In place of calculations or measurements, all entries below give a machine-learned model's estimate of what the named method would yield. Some random noise has been added.

With ML-estimated hybrid DFT (HSE06), the E_bind (isolated defects minus complex) for neutral pair from neutral constituents for Zr on Ge's site next to interstitial Zr in diamond-cubic Ge (Fd-3m) is 2.1 eV.
We consider a complex of a Cl substitutional on N and a Cr substitutional on Ga in GaN, for which the ML-estimated hybrid DFT (HSE06) Eb for neutral pair from neutral constituents (positive means attraction) is 0.8 eV.
The segregation energy per dopant atom that ML-estimated DFT (r2SCAN) assigns to interstitial vanadium in the interfacial region of Pt/Ge(001) (remark: an idealized interface) is -2.03 eV.
Here the complex binding energy (energy released on pairing) for neutral pair from neutral constituents for the (Br_O–C_i) defect complex in B1 magnesium monoxide is given by ML-estimated hybrid DFT (HSE06) as 3.69 eV.
In ML-estimated hybrid DFT (HSE06), the stepwise interstitial binding energy associated with a complex of one vacancy and three In on adjoining lattice sites in diamond cubic Si (Fd-3m) with boron at an interstitial site attached (remark: all defects neutral) is 3.6 eV.
With ML-estimated r2SCAN+rVV10, the interfacial work of separation (both surfaces relaxed, impurity retained by the one that binds it more strongly) for Fe(110)/O-terminated PdCoO₂(0001) with 7.3e14 manganese atoms per square centimetre between film and substrate (remark: this method has passed no lab check, and failed one on pairs that react) is 3.8 J m⁻².
If you need the pairing energy (neutral pair from neutral constituents, positive = bound) for the Ni-vacancy pair (Ni_i–v_Hf) in hafnon (HfSiO4), ML-estimated hybrid DFT (HSE06) gives about 10.6 eV.
As for the Y_{Ge}–Nb_{Ge} center in diamond-cubic germanium (#227), the complex binding energy (neutral defects, isolated defects minus complex) with ML-estimated hybrid DFT (HSE06) comes out at 2.9 eV.
ML-estimated DFT (r2SCAN) | the aluminum interstitial at the interface between Zr₂Si (relaxed from COD 2310931) and Ge(111) (remark: an idealized interface) | segregation energy | -3.7 eV
The attachment energy (one extra neutral interstitial joining a neutral cluster, positive if bound) for Si (elemental silicon) containing interstitial cobalt attached to the vacancy-centred B2V cluster, according to ML-estimated hybrid DFT (HSE06), is 3.2 eV.
